AgGeVO₅ (C2/c, no. 15) by ML-r2SCAN+U -> elastic stiffness C11 135 GPa
yttrium tin phosphide (Y₈SnP₅) (I4̄, no. 82) by ML-r2SCAN+rVV10 (remark: probably metallic, and in good metals electrons carry most of the heat) -> minimum phonon thermal conductivity 0.758 W m-1 K-1
BaSiGeB₂O₈ (R3m, no. 160) by ML-DFT (r2SCAN) -> estimated volume deformation potential of the minimum direct band gap -8.13 eV
KNaEu₂NbP₃O₁₄ (P1̄, no. 2) by ML-DFT (r2SCAN) -> cohesive energy including spin-orbit coupling 5.69 eV per atom
intermetallic AuPtAgNb₂ (I4̄m2, no. 119) by ML-DFT (r2SCAN) -> Debye-averaged speed of sound 2.39 km/s
BiCa2ScO6 (R3) by ML-DFT (r2SCAN) -> highest longitudinal piezoelectric constant e 0.73 C/m2
CoGaTeO₆ (C2/c, no. 15) by ML-r2SCAN+U -> estimated min. direct gap 1.21 eV
ErScSn (Pnma) by ML-DFT (r2SCAN) -> bandwidth of hyperbolic dispersion 0.000 eV
FeBi₆AsW₆O₂₄ (P2₁/c, no. 14) by ML-r2SCAN+U -> Young's modulus E 146 GPa
Ga2AuAsF6 (C2/m) by ML-DFT (r2SCAN) -> ν of the strongest IR band 466 cm^-1
Ba₅SbN₄F₂ (Amm2, no. 38) by ML-DFT (r2SCAN) -> bulk modulus 52 GPa
intermetallic YCd (Cmcm, no. 63) by ML-DFT (r2SCAN) -> elastic stiffness C33 92 GPa